rhombohedral Sc₁₅Al₁₅Fe₂O₄₈ in R3̄
functional: ML-rev-vdW-DF2
heat of formation: -3.35 eV per atom

orthorhombic Ca₄CoTaO₈ in Cmmm, absolute temperature 300 K
functional: ML-r2SCAN+U
kL (no isotope scattering): 4.3 W/m·K

trigonal ordered Ge₂.₅Si₃.₅As in P3m1
functional: ML-GW (G₀W₀@r2SCAN)
predicted energy gap: 1.08 eV

orthorhombic Ag₂CdSiO₄ in Pmn2₁
functional: ML-r²SCAN
εs: 10.1